Estimated by a model fitted to DFT

Within ML-predicted HSE06 hybrid DFT, a nearest-neighbor Ni_Ce–Ce_O pair in ceria (CeO₂) in Fm3̄m, cubic is found to have a binding energy (positive if they attract) (Ce_O(+5) + Ni_Ce(0) → Ce_O–Ni_Ce(+5)) of 3.33 eV.

Within ML-HSE06 hybrid DFT, a nearest-neighbor Niᵢ–N_P pair in cubic indium phosphide in F4̄3m, cubic is found to have a binding energy (positive if they attract) (N_P(0) + Ni_i(0) → N_P–Ni_i(0)) of 0.3 eV.

A nearest-neighbor Si_O–P_Si pair in alpha-quartz silica was studied in estimated HSE06 hybrid DFT (remark: shallow levels aren't counted), where its transition level below conduction band (0/-1) equals 3.1 eV.

A nearest-neighbor Cᵢ–V_Si pair in diamond cubic silicon in Fd3̄m, cubic was studied in ML-estimated HSE06 hybrid DFT, where its binding energy (positive if they attract) (v_Si(-1) + C_i(0) → v_Si–C_i(-1)) equals 3 eV.

Within ML-predicted HSE06 hybrid DFT, a nearest-neighbor Sb_Ga–S_P pair in zinc-blende gallium phosphide in F4̄3m, cubic is found to have a binding energy (positive if they attract) (S_P(+1) + Sb_Ga(0) → S_P–Sb_Ga(+1)) of 0.56 eV.

Within ML-predicted HSE06 hybrid DFT, a nearest-neighbor V_Al–Fe_Al pair in wurtzite aluminum nitride is found to have a binding energy (positive if they attract) (Fermi level at the conduction band's bottom) of -1.28 eV.

A nearest-neighbor V_C–Cl_C pair in C (carbon) in Fd3̄m, cubic was studied in surrogate HSE06 hybrid DFT, where its binding energy (positive if they attract) (Cl_C(+2) + v_C(-1) → Cl_C–v_C(+1)) equals 9.03 eV.

S on O's site next to Ti on Si's site in HfSiO4 in I41/amd was studied in ML-estimated HSE06 hybrid DFT, where its binding energy (positive if they attract) (S_O(0) + Ti_Si(-1) → S_O–Ti_Si(-1)) equals 0.45 eV.